Calculated results with some random noise added

Formula	Space group	Case	Theory	Remark	Result
α-GaN	-	substitutional manganese impurity at the gallium site complexed with a substitutional phosphorus impurity at the nitrogen site (Mn(Ga)–P(N))	approximate HSE06	-	(-/0) CTL above the VBM 2.27 eV
4H-SiC	-	substitutional arsenic impurity at the silicon site complexed with a substitutional chlorine impurity at the carbon site (As(Si)–Cl(C))	approximate HSE06	-	binding energy for As(Si)• + Cl(C)′ → (As(Si)-Cl(C))× (isolated defects minus complex) 1.31 eV
wurtzite AlN	P63mc, hexagonal	substitutional carbon impurity at the nitrogen site complexed with a substitutional lithium impurity at the aluminum site (C(N)–Li(Al))	approximate HSE06	C_N–Li_Al(+5) can rearrange into a lower defect; C_N–Li_Al(+5) may not be converged; C_N–Li_Al can rearrange into a lower defect; C_N(+4) may not be converged	binding energy for C(N)•••• + Li(Al)• → (C(N)-Li(Al))••••• (isolated defects minus complex) 6.01 eV
monoclinic HfO2	-	substitutional indium impurity at the hafnium site complexed with a substitutional magnesium impurity at the hafnium site (In(Hf)–Mg(Hf))	approximate HSE06	the host may rearrange around In_Hf–Mg_Hf(+1); the host may rearrange around In_Hf–Mg_Hf(0)	(0/+) CTL above the VBM 0.6 eV
alpha-quartz SiO2	P3221	C on O's site next to interstitial Na	approximate HSE06	-	binding energy for C(O)′′ + Na(i)• → (C(O)-Na(i))′ (isolated defects minus complex) 2.62 eV